Machine-learning estimates for known or invented materials (not simulated directly):

Co8 Ni5 U3 [P1] by ML-DFT (r2SCAN) => elastic tensor component C<sub>44</sub> 56 GPa
Ba2PtSc2 [C2/m] by ML-DFT (r2SCAN) => elastic tensor component C<sub>44</sub> 12 GPa